Task: estimate the ML-r2SCAN+rVV10 result for the Ba₂As₂O₂Se₃ (100) surface (C2/m) (from the bulk band edges).
Answer: E_vac − E_VBM 4.80 eV

Q: What does ML-r2SCAN+rVV10 with HSE06 band edges give for cubic BaO(100) deposited on tetragonal AgGaTe₂(101)?
A: The valence band offset ΔE_v (positive if lower in AgGaTe₂) is -0.69 eV.

Task: estimate the ML-PBEsol result for ZrHfGa₆ (P4/mmm).
Answer: formation energy per atom -0.45 eV/atom

Task: estimate the ML-r2SCAN+rVV10 result for a-Ti₀.₅₁Sn₀.₄₉O₂ (remark: a learned potential made the glass).
Answer: per-atom formation energy -2.57 eV/atom

Q: What does ML-HSE06 with spin-orbit coupling where it matters, averaged at 300 K, over all directions give for NiSn₂O₅ (Cmcm) (carriers: holes)?
A: The average hole effective mass (HSE06) is 2.37 mₑ.

Task: estimate the ML-r²SCAN result for the Ca₄PTa₃O₁₂ (100) surface (P4/mmm).
Answer: surface formation energy 0.74 J/m^2

Q: What does ML-r²SCAN give for NiBe₄Al (F4̄3m)?
A: The plasma energy is 4.61 eV.

Q: What does ML-r²SCAN give for Li₃Sc₂PuS₆ (C2/m)?
A: The average electron effective mass is 9.3 mₑ.

Task: estimate the ML-RPBE result for the (100) surface of La3ScGa2 (Ibam).
Answer: ΔE_H (RPBE) -0.82 eV

Task: estimate the ML-r²SCAN result for amorphous Se76La24 oxide (remark: a learned potential made the glass).
Answer: ΔE_form -1.95 eV/atom

Q: What does ML-r2SCAN+rVV10 with HSE06 band edges give for HfO₂(010) (Pbca) deposited on orthorhombic Ba₂ZnSb₂(010)?
A: The valence band offset ΔE_v (positive if lower in Ba₂ZnSb₂) is -4.43 eV.

Q: What does ML-r²SCAN give for Sr₇Sc₂Pd₄ (Pmma)?
A: The predicted band gap is 0.00 eV.